Estimates for ideal, clean interfaces

Formula; Theory; Remark; Work of separation [J/m²]
Fe (110)/HfO2 (100) (polar orthorhombic hafnia structure); ML-r2SCAN+rVV10; this method failed a lab check: a work of adhesion's change between two substrates; 1.76
P4/nmm ZrSiS(001) on R-3c Fe2O3(10-11); ML-r2SCAN+rVV10; this method failed a lab check: work of separation; 0.59
cubic C (111) on a Rb2P3 (111) substrate; ML-r2SCAN+rVV10; -; 1.34
V3Ge (110) on a RhSi (110) substrate; ML-r2SCAN+rVV10; -; 5.14